Estimates, from a fitted model

# ML-estimated elastic stiffness constant C44 [GPa]; ML-estimated enthalpy of formation from the elements [eV per atom]; ML-estimated highest Γ-point phonon frequency [cm⁻¹]
Ti0.87Ga0.13 is 59, -0.17, 282
Sr0.95Ca0.05O is 57, -3.1, 323
GaAsS4 is 21.4, -0.42, 439
Ba3Al2(GeO4)3 is 45.1, -2.9, 915
selenium hexafluoride (SeF6) is 2.46, -1.6, 836
SiSn2 is 39.0, 0.03, 352